Machine-learning estimates, not calculations

Formula  Functional  Remark  Work of separation [J/m2]
Pm-3m MgAg(111) on P4/mbm V3B2(110)  ML-r²SCAN+rVV10  -  2.93
Fm-3m LaH2(110) on P63/mmc TiSe(10-10)  ML-r²SCAN+rVV10  -  0.99
orthorhombic LaAsTe(001)/cubic BaF₂(111)  ML-r²SCAN+rVV10  -  0.75
B2 VTc(111)/hcp Er(0001)  ML-r²SCAN+rVV10  -  3.95
tetragonal TiAl₃(101)/orthorhombic InSbS₃(001)  ML-r²SCAN+rVV10  this method failed a lab check: work of separation  2.43
tetragonal ZrSiS(001)/L12 HfIr₃(100)  ML-r²SCAN+rVV10  -  2.49
rhombohedral Ga₂O₃(101̄1)/monoclinic TiS₃(101̄)  ML-r²SCAN+rVV10  -  0.64
tetragonal CdSnAs₂(100)/cubic MgRh₂O₄(100)  ML-r²SCAN+rVV10  -  2.44